These calculated values have been blurred a little, so none is exact

When a pair made of a fluorine-on-oxygen substitution and a hafnium-on-aluminum substitution in sapphire (Al2O3) is calculated with approximate HSE06, the transition level above valence band (+1/0) is 6.94 eV.